Estimates, from a fitted model

# ML-estimated bandgap [eV]; ML-estimated heat of formation [eV/atom]
Li2SrY2P4O15: 7.51 -3.12
potassium lanthanum tin sulfide (KLaSnS4): 2.73 -1.48
strontium lutetium selenide (SrLu2Se4) (Pnma, No. 62): 2.34 -2.13
TiSi0.9Ge0.1O4: 3.82 -3.12
gallium iridium oxide (GaIrO3): 2.15 -1.44
silver tungsten selenide (Ag2WSe4): 1.64 -0.25
P-3m1 HfSe1.4S0.6: 1.34 -1.58
Ca2Ta0.76Nb0.24CrO6: 2.67 -3.12
BiI9K2Pt: 1.30 -0.71
Rb2LiGa0.4Al0.6F6: 9.96 -3.36
Sn0.94Si0.06SSe: 1.56 -0.47
Nd0.2Ba1.8ScSbO6 (Fm-3m, No. 225): 4.25 -3.08
Ia-3d Cr2Fe2.92Mn0.08Si3O12: 2.62 -2.46
CsMn2B5PbO11: 3.23 -2.41
K0.2Rb0.8Cd4Ga5S12: 2.95 -0.93
silver iron chromium oxide (Ag3Fe0.7Cr0.3O3): 1.39 -0.86